Estimates from a network trained on simulations for possibly hypothetical materials (not calculations):

crystal  space group  case  method  result
AlCd2AgS4 (112) surface  I-42m, no. 121  from the bulk band edges  ML-r2SCAN+rVV10  ionization potential 6.36 eV
FeSO3  R-3, no. 148  at T = 300 K  ML-r2SCAN+U  isotopically pure lattice thermal conductivity 2.42 W/(m K)